These calculated values have been blurred a little, so none is exact.

In the case of In0.25Al0.75As0.3125P0.6875/Ge on Ge(110), the hole barrier from the first layer into the second from approximate HSE06+SOC is -1.10 eV.
Evaluating the hole barrier from the first layer into the second for the KTaO₃–BaTiO₃ heterointerface (substrate: SrTiO₃(001)) with approximate dielectric-dependent hybrid+SOC gives -0.5 eV.
This section concerns the In₀.₂₅Ga₀.₇₅As₀.₆₂₅P₀.₃₇₅–GaAs heterointerface (substrate: GaAs(001)), whose hole barrier from the first layer into the second in approximate HSE06+SOC is about -0.04 eV.
We report the approximate HSE06+SOC hole barrier from the first layer into the second for the InₓAl₁₋ₓP (x = 0.0625)–AlAs₁₋ₓPₓ (x = 0.75) heterointerface (substrate: In₀.₂₅Al₀.₇₅P(001)) as about -0.17 eV.
With approximate HSE06+SOC, the hole barrier from the first layer into the second for the InₓAl₁₋ₓSb (x = 0.875)–InₓAl₁₋ₓSb (x = 0.625) heterointerface (substrate: InSb(110)) is -0.10 eV.
We consider the In₀.₄₃₇₅Al₀.₅₆₂₅As₀.₂₅Sb₀.₇₅–InₓAl₁₋ₓSb (x = 0.0625) heterointerface (substrate: GaSb(001)), for which the approximate HSE06+SOC hole barrier from the first layer into the second is 0.0 eV.
At the approximate HSE06+SOC level, the hole barrier from the first layer into the second for the Al₀.₃₇₅Ga₀.₆₂₅As₀.₂₅Sb₀.₇₅–In₀.₂₅Al₀.₇₅As₀.₂₅Sb₀.₇₅ heterointerface (substrate: InAs(001)) is about 0.06 eV.
Within approximate HSE06+SOC, the hole barrier from the first layer into the second for In0.5Al0.5P/GaAs on GaAs(110) comes to about -0.5 eV.
Entry for the β-(InₓGa₁₋ₓ)₂O₃ (x = 0.125)–β-Ga₂O₃ heterointerface (substrate: β-AlIn₀.₅Ga₀.₅O₃(010)) (remark: this method failed a lab check: barrier for holes): approximate dielectric-dependent hybrid+SOC hole barrier from the first layer into the second = -0.01 eV.
Here the hole barrier from the first layer into the second for the LaGaₓSc₁₋ₓO₃ (x = 0.5)–AgTaₓNb₁₋ₓO₃ (x = 0.5) heterointerface (substrate: LaGa₀.₅Sc₀.₅O₃(001)) is given by approximate dielectric-dependent hybrid+SOC as about -0.56 eV.
The approximate HSE06+SOC result for the hole barrier from the first layer into the second of the Hg₀.₃₁₂₅Zn₀.₅₆₂₅Mg₀.₁₂₅S–Hg₀.₀₆₂₅Zn₀.₉₃₇₅S₀.₅₆₂₅Te₀.₄₃₇₅ heterointerface (substrate: ZnSe(001)) is about -0.90 eV.
Our approximate HSE06+SOC estimate of the hole barrier from the first layer into the second for GaAs/AlP0.75Sb0.25 on GaAs(110) is about 0.4 eV.
The approximate HSE06+SOC result for the hole barrier from the first layer into the second of the Al₀.₈₁₂₅Ga₀.₁₈₇₅As₀.₆₂₅P₀.₃₇₅–Ge heterointerface (substrate: Ge(110)) is -1.19 eV.
[approximate HSE06+SOC] The hole barrier from the first layer into the second for the InₓAl₁₋ₓP (x = 0.875)–InₓGa₁₋ₓP (x = 0.75) heterointerface (substrate: InP(110)) is 0.08 eV.
The hole barrier from the first layer into the second for the ZnₓCd₁₋ₓSe (x = 0.125)–HgₓMg₁₋ₓSe (x = 0.5) heterointerface (substrate: GaSb(001)), according to approximate HSE06+SOC, is 0.17 eV.
